A machine-learned model estimated all of the following values to approximate the stated functional; they are not calculations or measurements. Some random noise has been added.

The short answer is that the surrogate HSE06 binding energy (energy released when two neutral defects form a neutral pair) for a defect pair in zinc-blende GaSb with W at an interstitial site next to an extra Pd atom between lattice sites is 0.8 eV.
Note that the surrogate r2SCAN dopant segregation energy (best interface site relative to the semiconductor interior, negative if the interface is preferred) for an interface between Eu (bcc) and SiGe(001) containing In substituting for Si (remark: an idealized interface) is -0.7 eV.
Checked the surrogate r2SCAN separation energy per unit area (after relaxation, impurity kept on the side that minimizes the energy) for a film of In(101) on Ta-ended TaB2(0001) (aluminium diboride structure) with 1.3e15 N atoms per square centimetre at the interface (remark: not checked against measurements) and got about 0.71 J/m².
Result for interstitial H at the boundary between Ge(001) and a film of Ta5Si3 (remark: an idealized interface), surrogate r2SCAN level, minimum segregation energy (interface minus semiconductor interior, at the most favourable site): -1.79 eV.
The entry for interstitial Zn immediately neighbouring Ag occupying one Ge site in germanium (remark: all defects neutral) records the surrogate HSE06 defect-pair binding energy as 1.82 eV.
Turning to an extra Zn atom between lattice sites at the buried interface of MnSi (FeSi type)-covered SiGe(001) (remark: an idealized interface), the surrogate r2SCAN interfacial segregation energy (energy at the preferred interface site, taking the semiconductor interior as zero) amounts to -1.82 eV.
What does surrogate HSE06 give for the binding energy (cost of moving the two defects far apart, all species neutral) of SiGe, ordered as zinc blende (the real alloy is random) with Fe on the Si sublattice sitting right next to the Mn-on-Si substitution? about 0.5 eV.
For reference, the surrogate r2SCAN+rVV10 work of separation for Cu(001) bonded to rutile-type SnO2(110) with C at a coverage of 2/3 ML in between (remark: this method failed a lab check: a work of adhesion's change between two substrates) is 0.4 J/m2.
In the surrogate HSE06 description of Sb substituting for Te and an interstitial Ta atom side by side in zinc-blende ZnTe, the binding energy (cost of moving the two defects far apart, all species neutral) is 2.3 eV.
Note on the first-neighbour pair formed by the Ga-on-Ge substitution and an interstitial C atom in GeO2 (P42/mnm): pair binding energy (energy of the isolated neutral defects minus that of the neutral pair) with surrogate HSE06 is about 2.25 eV.
The value we adopt for the surrogate HSE06 binding energy (energy released when two neutral defects form a neutral pair) of the first-neighbour pair formed by a single Nb interstitial and In occupying one C site in C (Fd-3m) is 5.91 eV.
As for a pair of adjacent defects in SiGe, ordered as zinc blende (the real alloy is random) comprising a single Cr atom replacing Ge and one Pd atom in an interstitial position (remark: all defects neutral), the defect-defect binding energy with surrogate HSE06 comes out at 1.61 eV.
